{"formula": "rhombohedral SrSc₃Fe₄O₁₂", "sg": "R32", "xc": "ML-r2SCAN", "remark": "without LO-TO splitting", "highest Γ-point phonon frequency [cm^-1]": 660}